compound & space group & case & theory & remark & result \\
\hline
Cs3BeH5 & Pa-3 & H vacancy & ML-r2SCAN with HSE06 band edges & further charges may be stable & (+/0) charge transition level above the VBM 2.68 eV \\
AgSnGe₂Rh₄ & P3̄m1 & - & ML-r2SCAN, quasi-harmonic to first order & - & r2SCAN-calculated average linear thermal expansivity at T = 300 K 11.8 ppm/°C \\
film of antimony telluride (0001) on neodymium gallate (100) & - & - & ML-r2SCAN+rVV10 with HSE06 band edges & 4f levels left out & valence band offset (film relative to the substrate) 2.86 eV \\
Ti₅N₈ & C2/m & - & ML-r2SCAN+U & - & formation enthalpy -1.40 eV atom⁻¹ \\
Co₅As₂ & P6₃cm & - & ML-r²SCAN & - & formation enthalpy 0.03 eV atom⁻¹ \\
InₓGa₁₋ₓAs (x = 0.5)/In₀.₂₅Al₀.₇₅As₀.₈₁₂₅Sb₀.₁₈₇₅, strained to InP (110) & - & - & ML-HSE06 with spin–orbit coupling & this method failed a lab check & conduction band offset (second layer relative to the first layer) 0.84 eV \\
silver(111)–lithium gallate (100) interface & - & - & ML-r2SCAN+rVV10 with HSE06 band edges & - & φBn 2.13 eV \\
Cs₆BeAs₄Pb₂Au₄ & I4̄2m & (101) facet & ML-r2SCAN+rVV10 & - & γ_surf 0.32 J m⁻² \\